All values below are estimates from a machine-learned model of what the named method would give, not calculations or measurements. Some random noise has been added.

The short answer is that the ML-predicted HSE06 binding energy (separated minus paired, all defects neutral) for As on the O sublattice immediately neighbouring the Ag interstitial in Cu2O is 2.3 eV.
Applied to one As atom in place of a host Si atom paired with a single Ta interstitial at nearest-neighbour distance in silicon, ML-predicted HSE06 gives the neutral-pair binding energy (positive when the pair is more stable than its separate neutral parts) as 0.6 eV.
Based on ML-predicted r2SCAN+rVV10, the interfacial work of separation (both surfaces relaxed, impurity retained by the one that binds it more strongly) for the Na(110)/fluorite-type SrF2(111) interface after the addition of a sheet density of 8.3e14 S atoms per cm² (remark: this method failed a lab check: a work of adhesion's change between two substrates) is estimated at 0.29 J/m².
The entry for the Sc_i defect at the junction of Yb3Si5 (AlB2 type with ordered vacancies) and Ge(001) (remark: an idealized interface) records the ML-predicted r2SCAN segregation energy per atom (most stable interface position minus a position inside the semiconductor) as -1.5 eV.
Based on ML-predicted HSE06, the binding energy (energy released when two neutral defects form a neutral pair) for C occupying one Se site as a nearest neighbour of the Y-on-Mo substitution in monolayer MoSe2 is estimated at 0.8 eV.
For the Cr_i defect at the interface that Si(001) forms with TiAl3 (D022) (remark: an idealized interface), the interface segregation energy (lowest-energy interface site minus semiconductor bulk site) at the ML-predicted r2SCAN level of theory is -1.7 eV.
The predicted defect binding energy (pair and separate parts all uncharged, positive means bound) for the nearest-neighbour configuration of the B adatom and a single Zr adatom in monolayer WSe2, using ML-predicted HSE06, is about 3.0 eV.
For a system consisting of silicon with Cr at an interstitial site sitting right next to In on a host lattice site, the ML-predicted HSE06 defect binding energy (pair and separate parts all uncharged, positive means bound) is 1.4 eV.
The ML-predicted HSE06 binding energy (energy released when two neutral defects form a neutral pair) for the nearest-neighbour configuration of a single Ca atom replacing Ga and one Ni atom in an interstitial position in GaN (P63mc) is about 3.0 eV.
When Al substituting for Ge at the buried interface of LaGa2 (relaxed from COD 8101139)-covered Ge(001) (remark: an idealized interface) is treated with ML-predicted r2SCAN, the minimum segregation energy (interface minus semiconductor interior, at the most favourable site) is -0.86 eV.
Next is a vacancy whose nearest neighbours include two Bi and two B in Si (Fd-3m), where ML-predicted HSE06 puts the total binding energy (fully separated minus clustered, neutral charge states throughout) at about 5.3 eV.
Within the ML-predicted HSE06 approximation, the pair binding energy (energy of the isolated neutral defects minus that of the neutral pair) for the S_O substitutional defect and Mn at a site normally held by Sr in adjacent positions in the SrTiO3 lattice takes the value about 0.9 eV.
Evaluating the segregation energy (dopant energy at the best interface site minus that inside the semiconductor) for Ag at an interstitial site at the boundary between Si(111) and a film of YGe (remark: an idealized interface) with ML-predicted r2SCAN gives about -1.0 eV.
With ML-predicted HSE06, the neutral-state binding energy for a single Sb atom replacing Si and one Sb atom in place of a host O atom on neighbouring sites in zircon, ZrSiO4 is 3.9 eV.
The ML-predicted r2SCAN+rVV10 data give the impurity-modified work of separation for Ba(110) bonded to Zr-ended aluminium diboride-type ZrB2(0001) with O at a dose of 7.7e14 cm^-2 in between (remark: this method has passed no lab check, and failed one on pairs that react) as 1.6 J/m².
With exchange and correlation described by ML-predicted HSE06, the association energy (energy released on pairing, with all species neutral) for SiGe, ordered as zinc blende (the real alloy is random) with a vacancy left by a missing Ge atom sitting right next to the Sr_Si substitutional defect is about 2.8 eV.
System: the nearest-neighbour pair of the Y_Ge substitutional defect and Na occupying one Si site in SiGe, ordered as zinc blende (the real alloy is random) (remark: all defects neutral); functional: ML-predicted HSE06; pair binding energy: 3.5 eV.
